Properties predicted by machine learning for known or invented materials.

ML-r2SCAN meta-GGA run on CaZr2Pd9 (I41/amd) finished: plasma frequency ω_p = 3.4 eV
ML-r2SCAN meta-GGA run on NaHfO(PO4) (C2/c) (remark: without LO-TO splitting) finished: highest phonon wavenumber at q = 0 (without LO–TO splitting) = 1113 cm^-1
ML-r2SCAN meta-GGA run on C2H9N4O4P (Cc), (010) facet, from the bulk band edges finished: ionisation energy = 6.9 eV
ML-r2SCAN meta-GGA run on Ti2Pd3RhAs4 (P-4m2) finished: plasma frequency ω_p = 2.6 eV
ML-r2SCAN meta-GGA run on AcLaTeP2O6 (P4mm) finished: hole effective mass m_p* = 0.7 m0
an ML model of a dielectric-dependent hybrid + SOC run on SrTiO3/PbSnO3 interface on LSAT(001) (remark: this method failed a lab check) finished: valence band lineup (first layer measured from the second layer) = -0.4 eV
ML-r2SCAN meta-GGA run on RbBiO2 (C2/c), evaluated at temperature T = 300 K finished: lattice thermal conductivity without isotope scattering = 2.0 W/(m K)
ML-r2SCAN+rVV10 run on ZnSc2Se4 spinel finished: conduction-band effective mass = 0.22 m0
ML-r2SCAN+rVV10 run on Fe2O2IBr2 (P-1) finished: shear modulus = 15 GPa
ML-r2SCAN meta-GGA run on Hf (P63/mmc), dilute Al solute finished: solution energy E_sol (elemental solute reference) = -0.6 eV
ML-r2SCAN meta-GGA run on Rb5TlSe4 (P21/m) finished: static dielectric constant κ = 8
ML-RPBE run on Y2Ni2Si3 (Cmcm), (130) facet finished: ΔE_O (RPBE) = -1.8 eV
ML-r2SCAN on a learned potential's paths run on Na2ZnSiSe2S2 (C2), Na vacancy hopping, ion charge: 1, path: the easiest finished: migration energy barrier = 0.3 eV
ML-r2SCAN+rVV10 run on a-Lu0.59Si0.26Ba0.15O1.555 (remark: a learned potential made the glass) finished: formation energy E_f = -3.5 eV/atom
ML-r2SCAN meta-GGA run on amorphous Co54Fe14Y16Zr16 alloy (remark: a learned potential made the glass) finished: formation energy E_f = 0.0 eV/atom
ML-r2SCAN+rVV10 with HSE06 band edges run on BaF2(111) with a Fe(110) overlayer (remark: this method failed a lab check) finished: electron Schottky barrier = 2.7 eV